# Neural-network predictions (not first-principles results)

Q: What does ML-DFT (r2SCAN) give for the (110) surface plane of Ca2MgSb2 [Cmc21]?
A: The surface energy is 0.66 J/m².

Q: What does ML-DFT (r2SCAN) give for the (010) surface of La4Ti6Ga7 [Cmcm]?
A: The surface energy is 1.06 J/m².

Q: What does ML-DFT (LDA) give for the (001) surface plane of PrY3Al11Cu9 [I-4m2]?
A: The surface energy is 1.67 J/m².

Q: What does ML-DFT (r2SCAN) give for the (11-20) surface of Hf2NbZn6 [P6/mmm]?
A: The surface energy is 1.89 J/m².

Q: What does ML-DFT (r2SCAN) give for the (11-23) surface plane of CdTa2O6 [R3]?
A: The surface energy is 1.14 J/m².

Task: estimate the ML-r²SCAN+rVV10 result for the (101) surface plane of DyYSO6 [C2/c].
Answer: surface energy 1.11 J/m²

Q: What does ML-DFT (r2SCAN) give for the (110) surface plane of Cu2ZnGeTe2O2 [Pmn21]?
A: The surface energy is 0.26 J/m².

Q: What does ML-r²SCAN+D4 give for the (100) surface plane of Lu3O2F5 [Pnma]?
A: The surface energy is 0.89 J/m².